According to ML-r2SCAN+U, CoMnNbO6 in P-31c (at 300 K) has a frequency at 90% cumulative lattice thermal conductivity of 234 1/cm.

At the ML-r2SCAN+U level, Cr4CoNiO8 in P3 (T/K = 300) shows a frequency at 90% cumulative lattice thermal conductivity of 205 1/cm.

According to ML-r²SCAN, Mn2AlIr3O8 in R-3m (at 300 K) has a frequency at 90% cumulative lattice thermal conductivity of 152 1/cm.

According to ML-r²SCAN, GaAgSeS in I212121 (T/K = 300) has a frequency at 90% cumulative lattice thermal conductivity of 150 1/cm.

At the ML-r²SCAN level, AlNaSi2As4 in I-4 (T/K = 300) shows a frequency at 90% cumulative lattice thermal conductivity of 141 1/cm.

According to ML-r2SCAN+rVV10, Zn3In2S6 in R3 (at 300 K) has a frequency at 90% cumulative lattice thermal conductivity of 66.0 1/cm.

At the ML-r²SCAN level, Ba2Zn3Se5 in I-4m2 (at 300 K) shows a frequency at 90% cumulative lattice thermal conductivity of 111 1/cm.

At the ML-r²SCAN level, CaLa2PbO6 in P21/m (at 300 K) shows a frequency at 90% cumulative lattice thermal conductivity of 199 1/cm.